# Neural-network predictions for real and hypothetical materials (not first-principles results)

ML-HSE run on tetragonal MnSn₃ (space group No. 136) finished: estimated band gap = 0.00 eV
ML-HSE run on tetragonal Pt₂CuSb (space group No. 140) finished: estimated band gap = 0.00 eV
ML-HSE run on triclinic PdGa₂SeS₃ (space group No. 1) finished: estimated band gap = 1.87 eV
ML-HSE run on TaOsSb3 (space group P-4c2) finished: estimated band gap = 0.13 eV
ML-HSE run on monoclinic C₁₂H₁₄Br₂I₄N₂Pb (space group No. 14) finished: estimated band gap = 2.67 eV
ML-HSE run on tetragonal CeNi₁₆Sb₁₆W (space group No. 99) finished: estimated band gap = 0.00 eV
ML-HSE06 with spin-orbit coupling run on orthorhombic SrCrO₄ (strontium chromate) (space group No. 63) finished: estimated band gap = 4.03 eV
ML-HSE run on orthorhombic ordered In₁.₅Ga₁.₅FeO₆ (space group No. 38) finished: estimated band gap = 3.18 eV
ML-HSE run on monoclinic Pb₂Cl₃F (space group No. 12) finished: estimated band gap = 4.42 eV
ML-HSE run on Cs6SrBr8 (space group R-3) finished: estimated band gap = 5.45 eV
ML-HSE run on monoclinic Rb₂HgSnSe₂S₂ (space group No. 15) finished: estimated band gap = 2.52 eV
ML-HSE run on monoclinic Ca₂ScYSe₄ (space group No. 10) finished: estimated band gap = 0.00 eV
ML-HSE run on cubic Fr₂NaMoCl₆ (space group No. 225) finished: estimated band gap = 3.60 eV
ML-HSE06+D3 run on orthorhombic Ag₃AsS₄ (silver thioarsenate) (space group No. 31) finished: estimated band gap = 1.63 eV
ML-HSE run on monoclinic Sr₄SnTe₅ (space group No. 12) finished: estimated band gap = 2.39 eV
ML-HSE run on SnNbSe4 (space group P2/m) finished: estimated band gap = 0.00 eV